Output of a DFT surrogate (not first-principles results):

We ran ML-r2SCAN with HSE06's shift on non-crystalline Ge35Se18Te47 (remark: a learned potential made the glass; this method failed a lab check) and found that its predicted Tauc gap energy E_T is 0.63 eV.
We ran ML-DFT (r2SCAN) on the (001) surface of C9H18B10 (P-1) (from the bulk band edges) and found that its valence band maximum below the vacuum level is 6.10 eV.
We ran ML-DFT (r2SCAN) on K2NpPuS4 (Pbcn) and found that its ion-clamped dielectric constant (r²SCAN) is 5.78.
We ran ML-DFT (r2SCAN) on Zn9InH2 (P4/mmm) and found that its bulk modulus K is 75 GPa.
When double-layer HfBr3 is calculated with ML-r2SCAN+rVV10 (remark: this method failed a lab check), the energy per unit area required to separate the layers is 0.211 J/m^2.
We ran ML-r2SCAN+rVV10 on SnSiTe3 (R-3) (temperature: 300) and found that its isotope-pure κ_ph at room temperature, averaged over directions (BTE, r2SCAN) is 1.47 W m-1 K-1.
When non-crystalline N51Zr49 is calculated with ML-DFT (r2SCAN) (remark: a learned potential made the glass), the material density is 6.18 g/cc.
We ran ML-r2SCAN+rVV10 on zirconium trisulfide monolayer contacted by tin (101) and found that its unrelaxed work of separation W_sep is 0.34 J/m^2.
We ran ML-DFT (r2SCAN) on KHfCuGeSe4 (P2/c) and found that its effective mass of holes is 0.73 mₑ.
When rubidium dititanate (Rb2Ti2O5) (Cmce) is calculated with ML-DFT (r2SCAN), the total (electronic + ionic) dielectric constant is 8.6.
When a single Zn ↔ Ge site swap in SrZn2CoGe3Rh (R-3m) (charge: 0) is calculated with ML-DFT (r2SCAN), the site-exchange energy for two neighboring atoms is 0.49 eV.
When Zr4Ni8Pd3Pt3 (Pmmm) is calculated with ML-DFT (r2SCAN), the ΔH_f is -0.64 eV/atom.
We ran ML-r2SCAN with HSE06 band edges on O incorporated on the S sublattice in ordered CaSe0.75S0.25 (P2/c) (remark: further charges may be stable) and found that its (0/-1) charge transition level above the VBM is 3.37 eV.
When non-crystalline Si0.74Ca0.26OxNy (N/(N+O) = 0.39) is calculated with ML-DFT (r2SCAN) (remark: a learned potential made the glass), the static k value is 8.5.
When the (110) surface of SrAl4O7 (I-42d) is calculated with ML-DFT (r2SCAN), the valence band maximum below the vacuum level is 5.77 eV.
We ran ML-HSE06+SOC on zinc telluride/Hg0.375Cd0.625S0.6875Te0.3125, (001) orientation, at the in-plane lattice constant of InP (remark: this method failed a lab check) and found that its conduction band lineup (Hg0.375Cd0.625S0.6875Te0.3125 measured from ZnTe) is -1.58 eV.